Estimates for ideal, clean interfaces

## TaNi2 (112) on top of ScAl3 (100)
ML-r2SCAN+rVV10 results
interface separation energy: 4.3 J/m2

## Sr2Nb5O9 (001) on top of La2O2Se (01-11)
ML-r2SCAN+rVV10 results
remark: this method failed a lab check: work of separation
interface separation energy: 1.2 J/m2

## HfSiS (001) on top of MnSb (10-10)
ML-r2SCAN+rVV10 results
interface separation energy: 0.3 J/m2

## Ir (001) on NiGe (210)
ML-r2SCAN+rVV10 results
remark: this method has passed no lab check, and failed one on pairs that react
work of interfacial separation per unit area: 4 J/m2